Estimates for ideal, clean interfaces

compound & method & remark & work of separation W$_{sep}$ [J m⁻²] \\
\hline
Pb (001)/InTaO$_{4}$ (010) interface & ML-predicted r2SCAN+rVV10 & this method failed a lab check: a work of adhesion's change between two substrates & 0.63 \\
cubic AuZn (110)/trigonal Ti$_{3}$O (0001) interface & ML-predicted r2SCAN+rVV10 & - & 3.84 \\
cubic Ir (110)/wurtz-stannite Cu$_{2}$CdSiSe$_{4}$ (010) interface & ML-predicted r2SCAN+rVV10 & this method failed a lab check: work of separation & 1.93 \\
cubic YH$_{2}$ (111)/marcasite-type NiSb$_{2}$ (010) interface & ML-predicted r2SCAN+rVV10 & - & 1.36 \\
B2 TiTc (111)/orthorhombic CaTiO$_{3}$ (010) interface & ML-predicted r2SCAN+rVV10 & this method failed a lab check: work of separation & 2.8 \\
tetragonal Co$_{2}$B (110)/tetragonal K$_{2}$PdCl$_{4}$ (100) interface & ML-predicted r2SCAN+rVV10 & this method failed a lab check: work of separation & 1.08 \\
Pm-3m VRh3(100) on P4/mmm CoPt(100) & ML-predicted r2SCAN+rVV10 & - & 5.31 \\
orthorhombic LaGaO$_{3}$ (001)/orthorhombic Bi$_{2}$SiO$_{5}$ (110) interface & ML-predicted r2SCAN+rVV10 & - & 1.37 \\
Ni(001) on In2O3(11−20) (corundum structure) & ML-predicted r2SCAN+rVV10 & this method failed a lab check: a work of adhesion's change between two substrates & 2.09 \\
tetragonal Ti$_{4}$O$_{5}$ (101)/hexagonal Mg (10$\bar{1}$1) interface & ML-predicted r2SCAN+rVV10 & - & 2.01 \\
tetragonal PdHg (101)/wurtzite-stannite Cu$_{2}$MgSiSe$_{4}$ (010) interface & ML-predicted r2SCAN+rVV10 & this method failed a lab check: work of separation & 0.78 \\
hexagonal NbN (10$\bar{1}$2)/monoclinic HfO$_{2}$ (11$\bar{1}$) interface & ML-predicted r2SCAN+rVV10 & this method failed a lab check: work of separation & 2.45 \\